# Surrogate-model predictions for possibly hypothetical materials

We ran ML-r2SCAN+U on Ba17Ti7O56 [P-1] and found that its formation enthalpy is -2.28 eV per atom.